- Sr2Zr2Si3O12 (space group P213), (110) surface: ML-DFT-r2SCAN surface energy 1.3 J/m2
- In0.1875Ga0.8125Sb/GaAs on GaSb(001): ML-HSE06 + SOC (remark: this method failed a lab check) hole barrier from the first layer into the second 0.3 eV
- amorphous tantalum aluminum silicon magnesium oxide (Al/(Ta+Al+Si+Mg) = 0.23, Si/(Ta+Al+Si+Mg) = 0.23, Mg/(Ta+Al+Si+Mg) = 0.11): ML-r²SCAN with HSE06's shift (remark: a learned potential made the glass; this method failed a lab check) predicted Tauc gap 5.0 eV
- amorphous hafnium titanium tantalum oxide (Hf0.78Ti0.17Ta0.05O2.025): ML-r²SCAN with HSE06's shift (remark: a learned potential made the glass; this method failed a lab check) predicted Tauc gap 4.3 eV
- Rb2BiFeO4 (space group I-4): ML-r²SCAN+U hole mass 5 m_e
- InGa4As5 (space group P3): ML-r²SCAN+rVV10 bulk modulus 71 GPa
- CsKGeSeS2 (space group P1): ML-DFT-HSE06 predicted band gap 3.2 eV
- Sr(001) on ZrSiO4(101): ML-r²SCAN+rVV10 with HSE06 band edges electron barrier 1.4 eV